Learned estimates of DFT results for real and hypothetical materials.

| formula | symmetry | method | result |
|---|---|---|---|
| Mg3InN3 | Pmc21 | ML-r²SCAN+rVV10 | direction-averaged coefficient of linear thermal expansion (CLTE) at room temperature 8.3 ×10⁻⁶ K⁻¹ |
| antiperovskite Sc3SnC | - | ML-r²SCAN | direction-averaged coefficient of linear thermal expansion (CLTE) at room temperature 8.4 ×10⁻⁶ K⁻¹ |
| Mg9Zn2HgSe12 | Fmmm, no. 69 | ML-r²SCAN+rVV10 | direction-averaged coefficient of linear thermal expansion (CLTE) at room temperature 14.1 ×10⁻⁶ K⁻¹ |
| Pt4B3 | Pnma, no. 62 | ML-r²SCAN, quasi-harmonic to first order | direction-averaged linear expansion coefficient αL(300 K) computed with the r2SCAN functional 8.5 ×10⁻⁶ K⁻¹ |
| RhNiGa | F-43m, no. 216 | ML-r²SCAN, quasi-harmonic to first order | direction-averaged linear expansion coefficient αL(300 K) computed with the r2SCAN functional 10.5 ×10⁻⁶ K⁻¹ |
| Pt3Ni3Mo4Re20 | Imm2, no. 44 | ML-r²SCAN, quasi-harmonic to first order | direction-averaged linear expansion coefficient αL(300 K) computed with the r2SCAN functional 5.7 ×10⁻⁶ K⁻¹ |
| Rb6ZnF8 | Fm-3m | ML-r²SCAN, quasi-harmonic to first order | direction-averaged linear expansion coefficient αL(300 K) computed with the r2SCAN functional 28.5 ×10⁻⁶ K⁻¹ |
| C9H10BrIO | P-1, no. 2 | ML-r²SCAN, quasi-harmonic to first order | direction-averaged linear expansion coefficient αL(300 K) computed with the r2SCAN functional 24.7 ×10⁻⁶ K⁻¹ |
| MoCoSi | Pnma, no. 62 | ML-r²SCAN, quasi-harmonic to first order | direction-averaged linear expansion coefficient αL(300 K) computed with the r2SCAN functional 6.7 ×10⁻⁶ K⁻¹ |
| Nb4BC7 | C2/m, no. 12 | ML-r²SCAN, quasi-harmonic to first order | direction-averaged linear expansion coefficient αL(300 K) computed with the r2SCAN functional 5.2 ×10⁻⁶ K⁻¹ |
| B2Si2O7 | C2/c | ML-r²SCAN, quasi-harmonic to first order | direction-averaged linear expansion coefficient αL(300 K) computed with the r2SCAN functional 2.5 ×10⁻⁶ K⁻¹ |
| Ga16PbSb15 | I-43m, no. 217 | ML-r²SCAN, quasi-harmonic to first order | direction-averaged linear expansion coefficient αL(300 K) computed with the r2SCAN functional 7.3 ×10⁻⁶ K⁻¹ |
| Ca3HgSe4 | R-3 | ML-r²SCAN+rVV10 | direction-averaged coefficient of linear thermal expansion (CLTE) at room temperature 12.8 ×10⁻⁶ K⁻¹ |
| K4B6Ir3Os6Pt2 | Cm, no. 8 | ML-r²SCAN, quasi-harmonic to first order | direction-averaged linear expansion coefficient αL(300 K) computed with the r2SCAN functional 9.2 ×10⁻⁶ K⁻¹ |
| ordered Sn0.25Si0.75S2 | P-4, no. 81 | ML-r²SCAN+rVV10, quasi-harmonic to first order | direction-averaged linear expansion coefficient αL(300 K) computed with the r2SCAN functional 9.7 ×10⁻⁶ K⁻¹ |
| BaTa8O14 | Pbam, no. 55 | ML-r²SCAN, quasi-harmonic to first order | direction-averaged linear expansion coefficient αL(300 K) computed with the r2SCAN functional 5.4 ×10⁻⁶ K⁻¹ |
| Zr2Ge | I4/mcm | ML-r²SCAN | direction-averaged coefficient of linear thermal expansion (CLTE) at room temperature 7.7 ×10⁻⁶ K⁻¹ |
| TmCuO2 | Pnnm | ML-r²SCAN, quasi-harmonic to first order | direction-averaged linear expansion coefficient αL(300 K) computed with the r2SCAN functional 4.2 ×10⁻⁶ K⁻¹ |
| Nb2MoIn | P4/mmm, no. 123 | ML-r²SCAN, quasi-harmonic to first order | direction-averaged linear expansion coefficient αL(300 K) computed with the r2SCAN functional 7.4 ×10⁻⁶ K⁻¹ |
| ThHfZr2C4 | R3m, no. 160 | ML-r²SCAN, quasi-harmonic to first order | direction-averaged linear expansion coefficient αL(300 K) computed with the r2SCAN functional 6.9 ×10⁻⁶ K⁻¹ |
| Mg2Bi | P4/nmm, no. 129 | ML-r²SCAN, quasi-harmonic to first order | direction-averaged linear expansion coefficient αL(300 K) computed with the r2SCAN functional 21.6 ×10⁻⁶ K⁻¹ |
| MgSi5 | P-3m1, no. 164 | ML-r²SCAN | direction-averaged coefficient of linear thermal expansion (CLTE) at room temperature 6.4 ×10⁻⁶ K⁻¹ |
| YNbN2 | P63/mmc, no. 194 | ML-r²SCAN, quasi-harmonic to first order | direction-averaged linear expansion coefficient αL(300 K) computed with the r2SCAN functional 5.5 ×10⁻⁶ K⁻¹ |
| AgTi2(PO4)3 | R-3c | ML-r²SCAN | direction-averaged coefficient of linear thermal expansion (CLTE) at room temperature 2.4 ×10⁻⁶ K⁻¹ |